Rough figures, taken from calculations and perturbed at random

At the approximate HSE06 level, La occupying one Al site directly beside one Ga atom in place of a host Al atom in α-Al2O3 shows a pair binding energy at total charge 0 of 0.04 eV.
At the approximate HSE06 level, substitutional Ca on the Ga site as a nearest neighbour of a single C atom replacing Ga in wurtzite GaN shows an energy gain upon C_Ga(+1) + Ca_Ga(-1) → C_Ga–Ca_Ga(0) of 1.54 eV.
According to approximate HSE06, As on C's site next to B on C's site in diamond (C) has an energy lowering upon pairing, As_C(+1) + B_C(-1) → As_C–B_C(0) of 0.89 eV.
According to approximate HSE06, a complex of a N atom occupying a C site and an extra, interstitial H atom in 3C-SiC (F-43m) has a binding energy in the neutral charge state of 1.96 eV.